Surrogate-model predictions

P6/mmm ThNi2(10-10) on C2/m NbSb2(001) was studied in ML-r2SCAN+rVV10, where its ideal work of separation (W_sep) equals 3.86 J/m^2.

I4/mmm Y2BiO2(103) on R-3m Sb(0001) was studied in ML-r2SCAN+rVV10, where its ideal work of separation (W_sep) equals 0.59 J/m^2.

Cd2GeAs4(100) with a Cu2GeTe3(101) overlayer was studied in ML-r2SCAN+rVV10 (remark: this method failed a lab check: work of separation), where its ideal work of separation (W_sep) equals 0.77 J/m^2.

Fm-3m Pd(110) on Pm-3m ThTe(110) was studied in ML-r2SCAN+rVV10, where its ideal work of separation (W_sep) equals 4.38 J/m^2.

AgI(110) with a PtSn2(110) overlayer was studied in ML-r2SCAN+rVV10 (remark: this method failed a lab check: work of separation), where its ideal work of separation (W_sep) equals 0.64 J/m^2.

Within ML-r2SCAN+rVV10, Cu(001) on GaN(11−20) (wurtzite structure) (remark: this method failed its lab check) is found to have a separation work of 1.87 J/m^2.

Within ML-r2SCAN+rVV10, PbClF(001) with an In(001) overlayer (remark: this method failed a lab check: work of separation) is found to have an ideal work of separation (W_sep) of 0.27 J/m^2.

TiGa3(001) with a HfSi2(010) overlayer was studied in ML-r2SCAN+rVV10, where its ideal work of separation (W_sep) equals 4.06 J/m^2.

P63/mmc ZrNi3(10-10) on Cmcm NiB(111) was studied in ML-r2SCAN+rVV10, where its ideal work of separation (W_sep) equals 4.14 J/m^2.

AlGaN2(100) [wurtzite (11-20)] with a Pd4Se(100) overlayer was studied in ML-r2SCAN+rVV10 (remark: this method failed a lab check: work of separation), where its ideal work of separation (W_sep) equals 2.56 J/m^2.

Pm-3m HoHg(110) on Pm-3m YMg(100) was studied in ML-r2SCAN+rVV10, where its ideal work of separation (W_sep) equals 2.13 J/m^2.

Within ML-r2SCAN+rVV10, Fd-3m ZnAl2O4(100) on Pnma CaZrO3(010) is found to have an ideal work of separation (W_sep) of 2.61 J/m^2.

Within ML-r2SCAN+rVV10, TaSb2(001) with a ZrC(100) overlayer is found to have an ideal work of separation (W_sep) of 2.92 J/m^2.

Ca2Ge(100) with a Ti3Al(10-10) overlayer was studied in ML-r2SCAN+rVV10 (remark: this method failed a lab check: work of separation), where its ideal work of separation (W_sep) equals 1.89 J/m^2.

Ba3TiS5(001) with a body-centered cubic W(100) overlayer was studied in ML-r2SCAN+rVV10 (remark: this method failed a lab check: work of separation), where its ideal work of separation (W_sep) equals 1.31 J/m^2.

Within ML-r2SCAN+rVV10, Pm-3m YZn(100) on Pca21 CoAsS(010) (remark: this method failed a lab check: work of separation) is found to have an ideal work of separation (W_sep) of 2.9 J/m^2.

Within ML-r2SCAN+rVV10, Pnma LaAsTe(001) on R-3m KTbS2(10-14) is found to have an ideal work of separation (W_sep) of 0.82 J/m^2.

I4/mcm Ta2B(001) on Fm-3m LiH(100) was studied in ML-r2SCAN+rVV10 (remark: this method failed a lab check: work of separation), where its ideal work of separation (W_sep) equals 1.55 J/m^2.

Within ML-r2SCAN+rVV10, LiGa(110) with a TiSe(10-10) overlayer is found to have an ideal work of separation (W_sep) of 0.88 J/m^2.

ZrGe2(010) with a ThGe(100) overlayer was studied in ML-r2SCAN+rVV10, where its ideal work of separation (W_sep) equals 2.23 J/m^2.

ZrTe(10-10) with a CoGe(110) overlayer was studied in ML-r2SCAN+rVV10, where its ideal work of separation (W_sep) equals 1.22 J/m^2.

Ag3Sn(001) with a CuSe2(001) overlayer was studied in ML-r2SCAN+rVV10, where its ideal work of separation (W_sep) equals 1.18 J/m^2.

Within ML-r2SCAN+rVV10, PaAs2(001) with a TaAs(103) overlayer is found to have an ideal work of separation (W_sep) of 1.1 J/m^2.

AgTcO4(101) with a Mo(110) overlayer was studied in ML-r2SCAN+rVV10 (remark: this method failed a lab check: work of separation), where its ideal work of separation (W_sep) equals 2.75 J/m^2.

Within ML-r2SCAN+rVV10, RuGa2(010) with a TiB(210) overlayer (remark: this method failed a lab check: work of separation) is found to have an ideal work of separation (W_sep) of 3.85 J/m^2.

CuScS2(11-20) with a VTc(110) overlayer was studied in ML-r2SCAN+rVV10 (remark: this method failed a lab check: work of separation), where its ideal work of separation (W_sep) equals 2.43 J/m^2.

ScAuSn(110) with a Cu(111) overlayer was studied in ML-r2SCAN+rVV10 (remark: this method failed a lab check: work of separation), where its ideal work of separation (W_sep) equals 2.71 J/m^2.

Within ML-r2SCAN+rVV10, Hf(0001) on X1 oxyorthosilicate-structured La2SiO5(100) (remark: this method failed a lab check: a work of adhesion's change between two substrates) is found to have a separation work of 1.56 J/m^2.

Within ML-r2SCAN+rVV10, P42/mnm MgH2(100) on I-42m Cu2CdGeTe4(001) is found to have an ideal work of separation (W_sep) of 0.66 J/m^2.

Within ML-r2SCAN+rVV10, BaNiO3(10-10) with a PtF4(010) overlayer is found to have an ideal work of separation (W_sep) of 1.1 J/m^2.

Within ML-r2SCAN+rVV10, RbDyS2(0001) with an IrGe(101) overlayer (remark: this method failed a lab check: work of separation) is found to have an ideal work of separation (W_sep) of 0.43 J/m^2.

ZrSi(010) with a PrPt2(100) overlayer was studied in ML-r2SCAN+rVV10, where its ideal work of separation (W_sep) equals 3.48 J/m^2.